Learned estimates of DFT results for known or invented materials (not first-principles results):

## melt-quenched amorphous GeSiTeSe (atomic ratio Ge:Si:Te:Se = 9:6:72:13)
ML-r2SCAN+D3 results
remark: a learned potential made the glass
predicted gap without tail states: 1.05 eV

## NbTe<sub>2</sub>(20-1)/Sr<sub>2</sub>Nb<sub>5</sub>O<sub>9</sub>(001) interface, coincidence cell 2
ML-r2SCAN+rVV10 results
remark: this method failed a lab check
work of separation: 1.14 J/m²

## Rb3Li2VNiBr10 [R-3m]
ML-r2SCAN+U+rVV10 results
mean electron mass: 8.8 m_e

## LiB<sub>3</sub>O<sub>5</sub>(100) covered by ZnSnP<sub>2</sub>(100)
ML-r2SCAN+rVV10 with HSE06 band edges results
valence offset (film less substrate): 4.38 eV

## Fm-3m Pd(100) on F-43m BAs(100), fit 2
ML-r2SCAN+rVV10 with HSE06 band edges results
remark: this method failed a lab check
electron barrier: 1.48 eV

## MgSSe (Se content 68.75%)/MgSSe (Se content 81.25%) heterojunction, pseudomorphic on GaAs(001)
ML-HSE06 + spin-orbit coupling results
remark: this method failed a lab check
hole barrier from the first layer into the second: -0.07 eV

## monoclinic AgPtSbMo<sub>2</sub> [P2<sub>1</sub>]
ML-HSE06 results
predicted band gap: 0.00 eV

## triclinic BaSm<sub>2</sub>CoO<sub>5</sub> [P1]
ML-HSE06 results
electronic permittivity: 4.24